Crystal & Theory & Remark & Young's modulus E [GPa] \\
\hline
amorphous Ge15Sb8Se43S34 & ML-r2SCAN+rVV10 & a learned potential made the glass & 13.6 \\
amorphous B17Nb22Ni61 alloy & ML-r2SCAN & a learned potential made the glass; the modulus is about 15% above a fully relaxed glass's & 153 \\
a-Zr0.56Zn0.44O1.56 & ML-r2SCAN+rVV10 & a learned potential made the glass & 120 \\
a-In0.39Sn0.4Zn0.21O1.59 & ML-r2SCAN+rVV10 & a learned potential made the glass & 114 \\